Within ML-DFT-r2SCAN, the GdMoO₄Br(111̄) surface [P1̄] (from the bulk band edges) is found to have an ionization potential of 7.36 eV.
Within ML-r2SCAN with HSE06 band edges, VSi2 on diamond(110) (remark: this method failed a lab check) is found to have an electron barrier of 4.29 eV.
Carbon on the phosphorus site (C_P) in iron tetraphosphide [P2₁/c] was studied in ML-r2SCAN with HSE06 band edges (remark: further charges may be stable), where its transition level above valence band (0/-1) equals 0.80 eV.
a Mo₂N contact on Si(100) was studied in ML-r2SCAN with HSE06 band edges (remark: this method failed a lab check), where its electron barrier equals 0.56 eV.